Approximate values from a learned model for materials that may not exist.

[ML-r2SCAN+D3] Ga0.05Ge0.25Te0.7 glass (remark: a learned potential made the glass): predicted gap without tail states = 0.9 eV
[ML-r2SCAN] SiYOxNy glass (Si:Y = 56:44, O:N = 67:33) (remark: a learned potential made the glass): predicted gap with tail states = 3.5 eV
[ML-r2SCAN] amorphous Al67La27Si6 oxide (remark: a learned potential made the glass): predicted gap with tail states = 4.2 eV
[ML-HSE06] SiYAlOxNy glass (Si:Y:Al = 52:32:16, O:N = 80:20) (remark: a learned potential made the glass): predicted gap with tail states = 4.7 eV
[ML-HSE06] Si0.39Sr0.33Al0.16Ti0.12O1.59 glass (remark: a learned potential made the glass): predicted gap with tail states = 4.8 eV
[ML-r2SCAN+D3] Ga0.1As0.1Sb0.25Se0.55 glass (remark: a learned potential made the glass): predicted gap without tail states = 1.5 eV
[ML-HSE06] amorphous Ge14S15Si26Te36Se9 (remark: a learned potential made the glass): predicted gap without tail states = 1.9 eV
[ML-HSE06] amorphous Al51Si49 oxynitride with 5% N (remark: a learned potential made the glass): predicted gap with tail states = 5.0 eV
[ML-HSE06] SiAlOxNy glass (Si:Al = 69:31, O:N = 87:13) (remark: a learned potential made the glass): predicted gap with tail states = 5.0 eV
[ML-r2SCAN] SiMgOxNy glass (Si:Mg = 85:15, O:N = 81:19) (remark: a learned potential made the glass): predicted gap with tail states = 3.8 eV
[ML-r2SCAN] amorphous Si91Fe9 oxide (remark: a learned potential made the glass): predicted gap with tail states = 4.3 eV
[ML-HSE06] Si0.24Te0.52Se0.24 glass (remark: a learned potential made the glass): predicted gap without tail states = 1.8 eV